Within ML-r2SCAN shifted to the HSE06 gap, Sm3Ga5ZrO14 [P321] is found to have a photon energy hν at the 1 per micron onset of direct absorption of 5.6 eV. Within ML-r2SCAN+rVV10, Li2SrSiSe4 [Pnma] is found to have an E-modulus of 52 GPa. CaCu2SiSe2S2 [C2] (at 300 K) was studied in ML-r2SCAN, where its κ_ph with boundary scattering for 100 nm grains equals 0.8 W/(m K). Within ML-r2SCAN+rVV10, SrPtIn6 [P-6m2] is found to have a plasmonic FOM (−Re ε/Im ε) at 633 nm of 0.4. Within ML-r2SCAN, Yb2Al2Ga4IrPd2 [I-4m2] is found to have an imaginary part of the interband dielectric function at 1.25 eV of 28. Within ML-HSE06, LaVTeO6 [Cc] is found to have an estimated E_g (direct) of 4.1 eV. Y4Ni3Zn [R-3m] was studied in ML-r2SCAN, where its reflectance at the dip equals 37 %. Within ML-r2SCAN with HSE06 band edges, La on S's site in Ag3Cu3P2S8 [P1] (remark: further charges may be stable) is found to have a (+1/0) donor level below the conduction band of 1.3 eV. Within ML-r2SCAN, Na2Sr2(CO3)3 [I213] is found to have a highest zone-center longitudinal optical phonon frequency of 1539 cm-1. EuZn2Sb2 [P-3m1] was studied in ML-r2SCAN+rVV10, where its unscreened Drude plasma energy equals 1.6 eV. Within ML-r2SCAN, BaZn6Ru3Rh2 [P-3m1] is found to have a Poisson ratio of 0.33. Within ML-r2SCAN+rVV10 shifted to the HSE06 gap, KNaBi2P4S14 [Fmm2] is found to have a real part of the complex refractive index at 589 nm of 2.6. ZnNiGeO4 [Cmcm] was studied in ML-r2SCAN+U, where its total magnetic moment per atom equals 0.00 μ_B/atom. Within ML-r2SCAN+rVV10 shifted to the HSE06 gap, C14H10ClP [P-1] is found to have a long-wavelength refractive index of 1.9. Within ML-r2SCAN+rVV10 with HSE06 band edges, CaAg (010) [Cmcm] on top of MgF2 (101) [P42/mnm] (remark: this method failed a lab check) is found to have a p-type barrier height of 7.8 eV. Sc5IrFe4 [P4/mmm] was studied in ML-r2SCAN, where its ε″(633 nm) equals 14.